ML-r2SCAN gives amorphous Mg48Ta42Y10 oxynitride with 20% N (remark: a learned potential made the glass) an energy of formation (E_form) of -2.6 eV/atom. ML-r2SCAN+D3 gives non-crystalline GeSiSbSeS (atomic ratio Ge:Si:Sb:Se:S = 43:5:20:17:15) (remark: a learned potential made the glass) an energy of formation (E_form) of -0.1 eV/atom. ML-r2SCAN gives non-crystalline Si–Ga–O–N (30.8 at.% Si, 6.3 at.% Ga, 46.5 at.% O and 16.4 at.% N) (remark: a learned potential made the glass) an energy of formation (E_form) of -2.3 eV/atom. ML-r2SCAN predicts that non-crystalline Mg26.4Si10Al6.9O56.7 (remark: a learned potential made the glass) has an energy of formation (E_form) of -2.9 eV/atom. ML-r2SCAN predicts that non-crystalline Si16.7Y13.1Ti5.7O64.5 (remark: a learned potential made the glass) has an energy of formation (E_form) of -3.3 eV/atom. ML-r2SCAN+D3 gives amorphous Sb21As15Te56Se8 (remark: a learned potential made the glass) an energy of formation (E_form) of 0.0 eV/atom. ML-r2SCAN+D3 predicts that non-crystalline SiSbSe (atomic ratio Si:Sb:Se = 11:14:75) (remark: a learned potential made the glass) has an energy of formation (E_form) of -0.2 eV/atom. ML-r2SCAN+D3 predicts that amorphous Si42As11Te47 (remark: a learned potential made the glass) has an energy of formation (E_form) of 0.0 eV/atom. ML-r2SCAN+D3 gives non-crystalline GaGeAsTeS (atomic ratio Ga:Ge:As:Te:S = 6:41:19:14:20) (remark: a learned potential made the glass) an energy of formation (E_form) of -0.1 eV/atom. ML-r2SCAN+D3 predicts that amorphous As32Si15Te53 (remark: a learned potential made the glass) has an energy of formation (E_form) of 0.1 eV/atom. ML-r2SCAN predicts that amorphous Sb63Al26Ta11 oxide (remark: a learned potential made the glass) has an energy of formation (E_form) of -2.2 eV/atom. ML-r2SCAN+D3 gives non-crystalline AsSbS (atomic ratio As:Sb:S = 5:28:67) (remark: a learned potential made the glass) an energy of formation (E_form) of -0.1 eV/atom. ML-r2SCAN predicts that non-crystalline Sr22.5Si14.2Sc5O58.3 (remark: a learned potential made the glass) has an energy of formation (E_form) of -3.2 eV/atom. ML-r2SCAN gives non-crystalline Si16.1La9.9Ta6.2Al2.1O65.7 (remark: a learned potential made the glass) an energy of formation (E_form) of -3.2 eV/atom. ML-r2SCAN gives a-(SiO2)0.876(Y2O3)0.073(La2O3)0.051 (remark: a learned potential made the glass) an energy of formation (E_form) of -3.1 eV/atom. ML-r2SCAN+D3 predicts that non-crystalline AsSbTe (atomic ratio As:Sb:Te = 38:13:49) (remark: a learned potential made the glass) has an energy of formation (E_form) of 0.1 eV/atom. ML-r2SCAN+D3 gives non-crystalline SiS (atomic ratio Si:S = 53:47) (remark: a learned potential made the glass) an energy of formation (E_form) of -0.4 eV/atom. ML-r2SCAN+D3 predicts that non-crystalline GaSiTeSe (atomic ratio Ga:Si:Te:Se = 2:8:72:18) (remark: a learned potential made the glass) has an energy of formation (E_form) of 0.0 eV/atom. ML-r2SCAN+D3 gives non-crystalline GeSiAsTeSe (atomic ratio Ge:Si:As:Te:Se = 21:13:16:44:6) (remark: a learned potential made the glass) an energy of formation (E_form) of 0.0 eV/atom. ML-r2SCAN+D3 gives non-crystalline GeSiAsTeS (atomic ratio Ge:Si:As:Te:S = 32:11:8:30:19) (remark: a learned potential made the glass) an energy of formation (E_form) of -0.1 eV/atom. ML-r2SCAN+D3 predicts that non-crystalline SbS (atomic ratio Sb:S = 32:68) (remark: a learned potential made the glass) has an energy of formation (E_form) of -0.1 eV/atom. ML-r2SCAN predicts that non-crystalline Si–La–Sr–O–N (19.5 at.% Si, 16.9 at.% La, 1.1 at.% Sr, 56.2 at.% O and 6.2 at.% N) (remark: a learned potential made the glass) has an energy of formation (E_form) of -3.1 eV/atom. ML-r2SCAN+D3 gives non-crystalline GeSiTe (atomic ratio Ge:Si:Te = 5:26:69) (remark: a learned potential made the glass) an energy of formation (E_form) of 0.0 eV/atom. ML-r2SCAN predicts that non-crystalline Y20.6Mg16Si5.5O57.9 (remark: a learned potential made the glass) has an energy of formation (E_form) of -3.3 eV/atom. ML-r2SCAN+D3 predicts that amorphous As17Sb19Ge17Se18Te29 (remark: a learned potential made the glass) has an energy of formation (E_form) of 0.0 eV/atom. ML-r2SCAN+D3 gives non-crystalline GaSiTe (atomic ratio Ga:Si:Te = 7:20:73) (remark: a learned potential made the glass) an energy of formation (E_form) of 0.0 eV/atom. ML-r2SCAN+D3 gives amorphous Ge34Sb15Se51 (remark: a learned potential made the glass) an energy of formation (E_form) of -0.1 eV/atom. ML-r2SCAN predicts that non-crystalline Si–Al–O–N (32.1 at.% Si, 4.4 at.% Al, 48.9 at.% O and 14.6 at.% N) (remark: a learned potential made the glass) has an energy of formation (E_form) of -2.4 eV/atom. ML-r2SCAN predicts that non-crystalline Si–Mg–Al–Ti–O–N (18.1 at.% Si, 10.3 at.% Mg, 9.9 at.% Al, 2.9 at.% Ti, 42.4 at.% O and 16.5 at.% N) (remark: a learned potential made the glass) has an energy of formation (E_form) of -2.4 eV/atom. ML-r2SCAN+D3 predicts that amorphous Sb10As12Te47Si31 (remark: a learned potential made the glass) has an energy of formation (E_form) of 0.0 eV/atom. ML-r2SCAN+D3 predicts that non-crystalline SiAsTeS (atomic ratio Si:As:Te:S = 6:26:10:58) (remark: a learned potential made the glass) has an energy of formation (E_form) of -0.1 eV/atom. ML-r2SCAN predicts that non-crystalline Al23Mg11.5Si6.6O59 (remark: a learned potential made the glass) has an energy of formation (E_form) of -3.0 eV/atom.